Machine-learning estimates, not calculations

Vacancy-mediated Re_C (V_C partner) in rock-salt TiC was studied in ML-estimated r2SCAN, where its migration barrier equals 4.89 eV.
Within surrogate HSE06, a single Fe interstitial immediately neighbouring an interstitial Co atom in monoclinic ZrO2 is found to have a neutral-state association energy of 0.36 eV.
Within ML-predicted r2SCAN, Sb hopping via vacancies in MgO [Fm-3m] (rock-salt, on Mg's site, paired with a vacancy of Mg, charge -1) is found to have a hopping barrier for long-range diffusion of 2.76 eV.
Within ML-estimated HSE06, Be on the C site next to a Cl atom at an interstitial site in diamond is found to have a binding energy (positive if they attract) (Be_C(0) + Cl_i(+1) → Be_C–Cl_i(+1)) of 4.41 eV.
Na occupying one Hf site immediately neighbouring the F-on-O substitution in monoclinic HfO2 was studied in estimated HSE06, where its binding energy (positive if they attract) (F_O(+1) + Na_Hf(+1) → F_O–Na_Hf(+2)) equals 0.27 eV.
Vacancy-mediated tungsten diffusion in SiC [P63mc] (4H, on Si's site, paired with a vacancy of Si, charge +1) was studied in surrogate r2SCAN, where its rate-limiting migration barrier equals 5.28 eV.
Within estimated HSE06, Cl on S's site next to interstitial C in 2H-MoS2 [P63/mmc] is found to have a binding energy of the complex formed via Cl_S(+1) + C_i(+1) → Cl_S–C_i(+2) of -0.15 eV.
A complex of molybdenum on the tin site and a H_i interstitial in rutile SnO2 was studied in estimated HSE06, where its pair binding energy at total charge +2 equals -0.31 eV.